Estimates only: a machine-learned model predicted what each named method would give, and no value below is a calculation or measurement. Some random noise has been added.

Estimated interfacial segregation energy (energy at the preferred interface site, taking the semiconductor interior as zero) for a single C atom replacing Si at an interface site in the RhSi (FeSi type)/Si(110) stack (remark: an idealized interface) (ML-r2SCAN): -0.1 eV.
If ML-r2SCAN is used for PdGa on Si(111) with Pt at an interstitial site at the interface (remark: an idealized interface), the resulting solute segregation energy (energy with the dopant at its preferred interface site less that with it in the semiconductor) is -1.5 eV.
Result for the Be-on-Si substitution placed at the Nb3Rh (relaxed from COD 1538197)-on-SiGe(110) interface (remark: an idealized interface), ML-r2SCAN level, segregation energy (dopant energy at the best interface site minus that inside the semiconductor): -0.9 eV.
For the segregation energy of the Al_i defect placed at the amorphous SiO2-on-Si(001) interface (remark: an idealized interface; a learned potential made the glass), ML-r2SCAN yields -0.7 eV.
The ML-r2SCAN data give the dopant segregation energy (positive if the dopant prefers the semiconductor interior to every interface site) for Zr at an interstitial site at the plane of contact between ScGa2 (relaxed from COD 1523235) and SiGe(001) (remark: an idealized interface) as -2.1 eV.
This section concerns Te on the Ge sublattice located at the Ge(111)/Ca5Au3 boundary (remark: an idealized interface), whose best-site segregation energy (interface minus semiconductor interior) in ML-r2SCAN is -3.4 eV.
The ML-r2SCAN number for the dopant segregation energy (best interface site relative to the semiconductor interior, negative if the interface is preferred) of an extra F atom between lattice sites at the buried interface of PdGa5-covered Si(001) (remark: an idealized interface) is -1.4 eV.
Based on ML-r2SCAN, the segregation energy for the GdSi2 (ThSi2 type)/Ge(111) heterointerface hosting the Ta interstitial (remark: an idealized interface) is estimated at about -4.43 eV.
ML-r2SCAN | the Hf interstitial where W meets SiGe(001) (remark: an idealized interface) | segregation energy (final minus initial energy as the dopant leaves the semiconductor interior for the best interface site) | about -3.0 eV
Based on ML-r2SCAN, the bulk-to-interface segregation energy for B on the Si sublattice at the interface between V and Si(110) (remark: an idealized interface) is estimated at about -1.7 eV.
At the ML-r2SCAN level, the best-site segregation energy (interface minus semiconductor interior) for the BaSi6 (relaxed from COD 8103027)/Si(001) heterointerface hosting the Zn_i defect (remark: an idealized interface) is -1.8 eV.
Based on ML-r2SCAN, the segregation energy (dopant energy at the best interface site minus that inside the semiconductor) for Mg on a host lattice site where Ga meets Si(111) (remark: an idealized interface) is estimated at -1.30 eV.
Turning to As occupying one Si site located at the Si(001)/Y2In boundary (remark: an idealized interface), the ML-r2SCAN segregation energy per dopant atom amounts to -1.0 eV.
